Learned estimates of DFT results for possibly hypothetical materials.

Compound & Symmetry & Case & Method & Remark & Result \\
\hline
MoSi4Zn & C2/m & - & ML-DFT-HSE06 & - & estimated energy gap 0.00 eV \\
triclinic Ca$_3$HfGe$_2$Pt$_3$O$_{15}$ & No. 2 & - & ML-DFT-r2SCAN & - & heat of formation -2.07 eV atom⁻¹ \\
Hf2Os4InSb & P21 & - & ML-r2SCAN+rVV10 & - & estimated energy gap 0.12 eV \\
orthorhombic AgHf$_2$N & No. 63 & (021) slab & ML-DFT-r2SCAN & - & workfunction 3.73 eV \\
In$_x$Ga$_{1-x}$N (x = 0.125)/In$_{0.375}$Al$_{0.1875}$Ga$_{0.4375}$N heterostructure on Al$_{0.0625}$Ga$_{0.9375}$N(0001) & - & - & ML-HSE06 + spin-orbit coupling & this method failed a lab check & valence band offset of In$_{0.125}$Ga$_{0.875}$N with respect to In$_{0.375}$Al$_{0.1875}$Ga$_{0.4375}$N -0.09 eV \\
R-3c IrF3(01-12) on P41212 TeO2(100) & - & - & ML-r2SCAN+rVV10 & this method failed a lab check & work of separation (WoS) 1.14 J m⁻² \\
orthorhombic VNaB$_2$O$_6$ & No. 36 & - & ML-DFT-r2SCAN & - & heat of formation -2.48 eV atom⁻¹ \\
CaTiO$_3$(100) [Amm2] covered by tetragonal CdZnTe$_2$(001) [zincblende (100)] & - & - & ML-r2SCAN+rVV10 & this method failed a lab check & work of separation (WoS) 0.67 J m⁻² \\
triclinic Mo$_2$AlLiO$_8$ & No. 2 & - & ML-DFT-r2SCAN & - & shear modulus μ 36.1 GPa \\
triclinic MoY$_6$Ra$_6$O$_{18}$ & No. 2 & - & ML-HSE06, on the structure from r2SCAN & - & HSE06 electronic dielectric constant 4.04 \\
tetragonal TaRhBa$_2$O$_6$ & No. 129 & - & ML-DFT-r2SCAN & - & electron band mass 0.48 m_e \\
monoclinic VTiTbN$_4$ & No. 14 & - & ML-r2SCANh & - & ε$_s$ 27.6 \\
hexagonal CdSe(10$\bar{1}$0) covered by rhombohedral Ti$_2$O$_3$(01$\bar{1}$2) & - & - & ML-r2SCAN+rVV10 & this method failed a lab check & work of separation (WoS) 0.74 J m⁻² \\
Rb2LiInAs2 & Ibam & at 300 K & ML-DFT-r2SCAN & - & lattice thermal conductivity without isotope scattering 1.70 W/m-K \\
monolayer ZrS2 on ZrSiTe & - & - & ML-r2SCAN+rVV10 with HSE06 band edges & this method failed a lab check & n-type Schottky barrier 0.29 eV \\
triclinic Cd$_4$Sc$_2$MgAmRa$_3$O$_{14}$ & No. 2 & (11$\bar{1}$) slab & ML-DFT-r2SCAN & - & surface energy γ 0.91 J m⁻² \\
strontium cadmium hafnium oxide SrCdHf2O6 & Pmc2_1 & - & ML-r2SCAN and HSE06 & - & ε$_s$ 36.8 \\
orthorhombic Cr$_5$B$_6$ & No. 65 & - & ML-DFT-PBEsol & - & B$_0$ 315 GPa \\
post-perovskite CaPtO$_3$(010) with an orthorhombic MoP$_2$(010) overlayer, lattice match 2 & - & - & ML-r2SCAN+rVV10 with HSE06 band edges & this method failed a lab check & n-type Schottky barrier 1.38 eV \\
Ti$_2$CCl$_2$/WSi$_2$N$_4$ monolayer & - & - & ML-r2SCAN+rVV10 with HSE06 band edges & this method failed a lab check & n-type Schottky barrier 2.00 eV \\
monoclinic Cs$_3$N$_2$Br$_4$ & No. 14 & - & ML-r2SCAN+U & - & effective hole mass 14.0 m_e \\
SiSrON glass (33.4 at.% Si, 5.9 at.% Sr, 36.4 at.% O and 24.3 at.% N) & - & - & ML-DFT-r2SCAN & a learned potential made the glass & estimated gap with tail states 3.37 eV \\
orthorhombic Ga$_2$ZnSe$_4$ & No. 31 & - & ML-DFT-r2SCAN & - & r2SCAN electronic dielectric constant 6.67 \\
SrMgZnSn2 & Cm & (010) surface & ML-DFT-r2SCAN & - & surface energy γ 0.66 J m⁻² \\
glassy Fe-Co-Ca (31 at.% Co and 7 at.% Ca, balance Fe) & - & - & ML-DFT-r2SCAN & a learned potential made the glass; the modulus is about 15% above a fully relaxed glass's & Young's modulus (Y) 121 GPa \\
monoclinic Ru$_2$Tb$_5$O$_{12}$ & No. 12 & V$_{\mathrm{Ru}}^{0}$ defect, Ru-rich & ML-DFT-r2SCAN & - & energy of formation 6.05 eV \\
Pt(111)/GeS monolayer & - & - & ML-r2SCAN+rVV10 & - & unrelaxed separation energy per unit area 2.30 J m⁻² \\
amorphous Ge77Sr23 oxynitride with 59% N & - & - & ML-r2SCAN+rVV10 & a learned potential made the glass & volumetric mass density 4.75 g/cc \\
GaN with an a-Sm$_{0.8}$Ca$_{0.2}$O$_{1.4}$ overlayer & - & - & ML-r2SCAN with hybrid band edges & a learned potential made the glass; this method failed a lab check; 4f levels left out & electron barrier height 1.22 eV \\
trigonal CsWAs$_2$O$_8$ & No. 147 & - & ML-DFT-HSE06 & - & estimated energy gap 1.67 eV \\
Ti4SiN3 & R-3m & - & ML-DFT-r2SCAN & - & intrinsic resistivity at 300 K 40.7 μΩ cm \\
triclinic InFe$_{15}$CaSi$_{15}$O$_{48}$ & No. 2 & - & ML-r2SCAN+U & - & estimated energy gap 1.60 eV \\